Estimates from a network trained on simulations for materials that may not exist.

ML-r2SCAN run on Bi₃WO₆(GaO₃) (P6₃) finished: infrared intensity sum = 17698 km/mol
ML-r2SCAN+U and HSE06 run on RbBaHfTaO6 (Cmcm) finished: infrared intensity sum = 12603 km/mol
ML-r2SCAN run on Na2PtH4 (I4/mmm) finished: infrared intensity sum = 3572 km/mol
ML-r2SCAN run on La₂AgAlS₅ (Cmc2₁) finished: infrared intensity sum = 4530 km/mol